Calculated results with some random noise added

With approximate HSE06, we obtain for Sc at a Hf site beside a N atom occupying an O site in monoclinic HfO2 (remark: N_O–Sc_Hf(+3) has rearranged away from the named sites) an energy lowering upon pairing, N_O(+4) + Sc_Hf(-1) → N_O–Sc_Hf(+3) of 1.5 eV.